Properties predicted by machine learning for possibly hypothetical materials (not first-principles results)

compound  symmetry  case  functional  remark  result
Ti4CuGe  P4/mcc  (100) surface  ML-r2SCAN  -  work function 3.89 eV
amorphous Si38Se18Te44  -  -  ML-r2SCAN  a learned potential made the glass  static dielectric constant 9.2
sodium cerium titanium oxide NaCeTiO4  P4/nmm, no. 129  -  ML-r2SCAN+U  without LO-TO splitting  highest zone-center phonon 828 cm⁻¹
PtIn2 on ZnS(001)  -  -  ML-r2SCAN with HSE06 band edges  this method failed a lab check  electron barrier 1.59 eV
monolayer α-In2Se3 (octahedral In down) on VS2  -  -  ML-r2SCAN+rVV10  -  unrelaxed work of separation 0.25 J/m²
Zr2Ni2Ga  C2/c  -  ML-r2SCAN  -  plasma frequency 2.83 eV
Ca2PtGe  P21/m  -  ML-r2SCAN  -  plasma frequency 2.45 eV
La3CuSiS7  P63  Se on S's site, in the growth that favours it most  ML-r2SCAN with HSE06 band edges  further charges may be stable  formation energy with Fermi level in mid gap 0.10 eV
tin tantalum oxide SnTa2O6  C2/c, no. 15  vanadium-on-Ta substitution  ML-DD-RSH-CAM  further charges may be stable  transition level above valence band (0/-1) 1.04 eV
BaCu4S3  Pnma  -  ML-r2SCAN and r2SCAN+rVV10  -  electronic permittivity 8.9
niobium ruthenium boride Nb5Ru4B  Pm, no. 6  -  ML-r2SCAN  -  plasma frequency 2.88 eV
orthorhombic perovskite barium titanate (100)/tetragonal scandium vanadate (100)  -  -  ML-r2SCAN+rVV10 with HSE06 band edges  -  valence offset (film less substrate) 0.86 eV